ML-r2SCAN predicts that a neutral Mg-site vacancy in MgSiAs₂ (R3m) (Mg-rich) has a formation energy of 2.5 eV.